Machine-learning estimates for possibly hypothetical materials.

We ran ML-r²SCAN+rVV10 with HSE06 band edges on Imm2 Cu2SnTe3(121) on C2/c Bi2Se3O10(110) (remark: this method failed a lab check) and found that its Schottky barrier Φn is 1.29 eV.
We ran ML-r2SCAN on Pd12Cu6Sn in R-3 and found that its shear modulus G is 45.4 GPa.
When the BeCu/InP(001) interface is calculated with ML-r²SCAN with HSE06 band edges (remark: this method failed a lab check), the Schottky barrier Φn is 0.33 eV.
We ran ML-r2SCAN on the (111) surface of Ba6Sr2Sc4Nb2O19 in P43212 and found that its ionization energy is 4.44 eV.